Formula, Symmetry, Method, Reflectivity (633 nm) [%]
Sr2PdZn3Sn4, P-4m2, ML-r²SCAN, 50.8
LaAgAl2 intermetallic, "R-3m, #166", ML-r²SCAN, 57.2